Estimates, from a fitted model

For each compound: ML-estimated band gap [eV]; ML-estimated volume per atom [Å³ per atom]; ML-estimated melting point [kelvin]
SrSe3: 1.55 26.2 1073
rubidium indium tin selenide RbInSnSe₄: 2.02 32.9 973
Pr₂S₂O: 2.73 21.3 1905
cesium gold chloride Cs₃Au₂Cl₉: 2.22 31.2 635
Cs₃HfFeTe₂Se₃: 1.13 35.5 1173
KSi2BiO6: 4.09 14.84 1220
Li₀.₅Br₀.₅O₂: 4.33 12.71 469
Cr₀.₉₄In₀.₀₆PSe₃: 0.98 22.3 1063
indium gallium mercury selenide In₀.₆₇Ga₁.₃₃HgSe₄: 1.82 26.2 1141
titanium hafnium sulfide Ti₀.₆Hf₀.₄S₂: 0.97 20.5 1459
NaFeAs₂O₇ (#14): 2.37 12.61 1135
cesium strontium lanthanum phosphide Cs₃Sr₃La₂P₅: 1.46 34.5 1398
BiBr₂.₈₅Cl₀.₁₅: 2.59 33.6 551
VO₁.₉Ge₀.₁: 0.60 10.22 1791
strontium lithium antimonide Sr₅LiSb₄: 1.17 33.6 1587
Zr₄Bi₆IBrO₁₆: 2.92 15.90 1514
K₃In₃P₄O₁₆: 4.52 13.76 1535
potassium gallium silver selenide K₂Ga₃AgSe₆: 1.94 27.3 1040
Rb₂HIO: 4.48 29.2 679
InLi(WS₄)₂ (#13): 1.80 22.3 1040
thallium chromium aluminum telluride Tl₂CrAlTe₄: 0.69 30.6 987
Li(BiO)₂: 0.92 18.23 960
CsCu₂Se₆Te: 1.32 27.5 776
gallium indium vanadium selenide Ga₀.₉₄In₀.₀₆V₄Se₈: 0.17 20.0 1404
CdCS₃: 3.24 20.1 863
La₃AlTe₇Zn: 1.41 32.1 1387
La₁₂BAs₃S₂₄: 2.39 24.0 1547
HfTlIrS4: 1.15 22.3 1454
rhenium hafnium chloride Re₀.₉₇Hf₀.₀₃Cl₄: 1.38 24.9 550
Ag0.4655Cu0.1995Ga0.635Ge0.36S2: 2.51 21.0 1131
Hg₃PS₄Br: 2.58 24.4 796
SnTeO3: 3.25 15.82 1142